## Ag3LiSe2 (P-3m1)
ML-r2SCAN results
E_f: -0.40 eV/atom

## La2MgCoAl (P4/mmm)
ML-r2SCAN results
E_f: -0.15 eV/atom

## AuGe6LiSe5 (R3)
ML-r2SCAN results
E_f: -0.28 eV/atom

## SbCo2GaO5 (P21/c)
ML-HSE06+D3 results
E_f: -1.47 eV/atom

## CGdRu3 (Pm-3m)
ML-r2SCAN results
E_f: -0.22 eV/atom

## RuScV2 (P2_1/m)
ML-r2SCAN results
E_f: -0.28 eV/atom

## NbTa6TcV8 (Cmmm)
ML-r2SCAN results
E_f: -0.06 eV/atom

## Ti8Al3Ag8B6Ir15 (Fm-3m)
ML-r2SCAN results
E_f: -0.60 eV/atom

## GaNi6Pt12 (Im-3)
ML-r2SCAN results
E_f: -0.14 eV/atom

## ordered Ca2Te0.5S2.5 (Iba2)
ML-r2SCAN+rVV10 results
E_f: -1.89 eV/atom

## Au3NZn (Pm-3m)
ML-PBEsol results
E_f: 0.20 eV/atom

## LaPdAl5 (P4/mmm)
ML-r2SCAN results
E_f: -0.47 eV/atom